La2IrPt3Sn4 in P-4m2 was studied in ML-DFT (r2SCAN), where its reflectance (λ = 650 nm) equals 52.2 %. Mn2Fe5OF2 in P2/m, No. 10 was studied in ML-DFT (r2SCAN), where its lightness in the CIE L*a*b* color space equals 71.9. Within ML-DFT (r2SCAN), BaSi3 in P-62m, No. 189 is found to have a LSPR quality factor −ε′/ε″ (λ = 633 nm) of 0.04. MgGa2Pt2O8 in P21/m, No. 11 was studied in ML-r²SCAN+U shifted to the HSE06 gap, where its RI at 589 nm equals 2.24. Nb3Mo13 in Pm-3m was studied in ML-DFT (r2SCAN), where its Debye-averaged speed of sound equals 3.80 km/s. Within ML-r²SCAN + SOC, ordered Rb0.5K0.5GaBr4 in R-3, No. 148 is found to have a conduction band spin splitting parameter α_c of 0.0000 eV Å. Within ML-DFT (r2SCAN), ordered Ti2Ga0.5Al0.5C in P-6m2, No. 187 is found to have a Debye-averaged speed of sound of 5.63 km/s. Ra3Al2P4 in Pnma, No. 62 (temperature: 300 K) was studied in ML-r²SCAN+rVV10, where its volumetric heat capacity at constant volume equals 1.34 MJ/(m³ K).